Estimates for ideal, clean interfaces

Fddd TiSi2(010) on Pm-3m BaNbO3(100) / ML-estimated r2SCAN+rVV10 / work of separation 1.94 J/m²
cubic CsCl(110)/trigonal CaMg2Sb2(0001) interface / ML-estimated r2SCAN+rVV10 / work of separation 0.48 J/m²
cubic V3Sb(110)/cubic TaIr3(110) interface / ML-estimated r2SCAN+rVV10 / work of separation 6.9 J/m²
face-centered cubic Pd(110)/hexagonal Nb2AlC(10-10) interface / ML-estimated r2SCAN+rVV10 / work of separation 3.71 J/m²